Machine-learning estimates, not calculations

| crystal | theory | remark | work of separation [J/m^2] |
|---|---|---|---|
| La2Sn2O7(100) [Fd-3m] on CdP2(100) [Pna2_1] | ML-r2SCAN+rVV10 | - | 1.78 |
| R-3m HgIn(01-12) on Pnma Mg2SiO4(100) | ML-r2SCAN+rVV10 | this method failed a lab check: work of separation | 0.7 |
| CrSi2(10-10) [P6_222] on ScPtSb(110) [F-43m] | ML-r2SCAN+rVV10 | - | 2.98 |
| Ir(111) [Fm-3m] on Ru(0001) [P6_3/mmc] | ML-r2SCAN+rVV10 | - | 6.3 |
| Ru(10-11) [P6_3/mmc] on TaIr3(111) [Pm-3m] | ML-r2SCAN+rVV10 | - | 5.89 |
| BaTiO3(010) [Amm2] on Sb2Se3(101) [Pnma] | ML-r2SCAN+rVV10 | - | 0.52 |
| Nb4N5(001) [I4/m] on Ta3Al2C(100) [P4_132] | ML-r2SCAN+rVV10 | - | 3.63 |
| Ag(111) [Fm-3m] on Pm(0001) [P6_3/mmc] | ML-r2SCAN+rVV10 | - | 2.34 |
| P63/mmc Hf(10-10) on I4/mcm Co2B(211) | ML-r2SCAN+rVV10 | - | 4.74 |
| BiAlO3(11-20) [R3c] on GeTe(11-20) [R3m] | ML-r2SCAN+rVV10 | - | 0.93 |
| Ru4Si3(001) [Pnma] on PdSi(101) [Pnma] | ML-r2SCAN+rVV10 | - | 3.23 |
| AuZn(111) [Pm-3m] on PbTiO3(110) [Pm-3m] | ML-r2SCAN+rVV10 | this method failed a lab check: work of separation | 1.16 |
| RuB2(110) [Pmmn] on ScB2(10-11) [P6/mmm] | ML-r2SCAN+rVV10 | - | 3.62 |
| Zr3Al3C5(0001) [P6_3/mmc] on LaCu2(0001) [P6/mmm] | ML-r2SCAN+rVV10 | - | 2.86 |
| Pnma PtSi(101) on Fm-3m CsF(110) | ML-r2SCAN+rVV10 | this method failed a lab check: work of separation | 0.75 |
| P4/mmm MnPt(101) on C2/m Sc2Si2O7(110) | ML-r2SCAN+rVV10 | this method failed a lab check: work of separation | 0.91 |